BaSnO$_3$ (100) covered by AlInP$_2$ (100) [zincblende (110)] by ML-r2SCAN+rVV10 with HSE06 band edges => valence band offset (AlInP$_2$ relative to BaSnO$_3$) 2.27 eV